Estimated by a model fitted to DFT

Crystal, Symmetry, Case, Theory, Result
4H-silicon carbide, No. 186, complex of a hydrogen interstitial and indium at the carbon position, ML-estimated HSE06, Eb (positive means attraction) for In_C⁰ + Hᵢ¹⁺ ⇌ (In_C-Hᵢ)¹⁺ 1.11 eV
monoclinic HfO2, P21/c, Al on Hf's site next to a vacancy of Hf, ML-estimated HSE06, Eb (positive means attraction) for Al_Hf¹⁻ + V_Hf⁰ ⇌ (Al_Hf-V_Hf)¹⁻ 0.77 eV